Machine-learning estimates for real and hypothetical materials:

ML-HSE06+SOC gives Si/ZnS0.6875Te0.3125 on Ge(001) (remark: this method failed a lab check) a hole barrier from the first layer into the second of 0.43 eV. ML-HSE06+SOC gives CdS0.25Se0.5625Te0.1875/In0.4375Ga0.5625As on GaSb(001) (remark: this method failed a lab check) a hole barrier from the first layer into the second of -0.76 eV. ML-HSE06+SOC predicts that In0.0625Al0.75Ga0.1875Sb/In0.8125Al0.1875As0.9375P0.0625 on GaSb(001) (remark: this method failed a lab check) has a hole barrier from the first layer into the second of 0.38 eV. ML-HSE06+SOC predicts that an AlP0.75As0.25/Al0.4375In0.5625P heterostructure on a (110) InP substrate (remark: this method failed a lab check) has a hole barrier from the first layer into the second of 0.00 eV. ML-HSE06+SOC gives a Ga0.125In0.875As/In0.5625Ga0.4375As0.3125Sb0.6875 heterostructure on a (001) GaSb substrate (remark: this method failed a lab check) a hole barrier from the first layer into the second of -0.48 eV. ML-HSE06+SOC gives a GaAs/GaAs0.5625P0.3125Sb0.125 heterostructure on a (001) AlSb substrate (remark: this method failed a lab check) a hole barrier from the first layer into the second of -0.04 eV. ML-HSE06+SOC gives an AlSb0.125As0.875/Al0.4375In0.5625As heterostructure on a (001) InP substrate (remark: this method failed a lab check) a hole barrier from the first layer into the second of -0.01 eV. ML-HSE06+SOC predicts that GaAs/In0.25Al0.75As0.75P0.25 on GaAs(001) (remark: this method failed a lab check) has a hole barrier from the first layer into the second of 0.46 eV.